These calculated values have been blurred a little, so none is exact

{"compound": "ferroelectric orthorhombic HfO2", "system": "nearest-neighbor pair of substitutional Si on the Hf sublattice and an Al atom occupying a Hf site", "method": "approximate HSE06", "remark": "the host may rearrange around Al_Hf–Si_Hf(+2); the host may rearrange around Al_Hf(+1)", "binding energy when E_F lies at the host's own trapped hole's level [eV]": 0.96}
{"compound": "4H-SiC", "system": "P at a site normally held by Si paired with B at a site normally held by Si at nearest-neighbour distance", "method": "approximate HSE06", "reaction energy gain for B_Si(-1) + P_Si(+1) → B_Si–P_Si(0) [eV]": 0.27}
{"compound": "α-Al2O3", "system": "nearest-neighbour configuration of O at an interstitial site and F at a site normally held by O", "method": "approximate HSE06", "remark": "F_O–O_i(-1) has rearranged away from the named sites", "defect-pair binding energy for F_O(+1) + O_i(-2) → F_O–O_i(-1) [eV]": 3.35}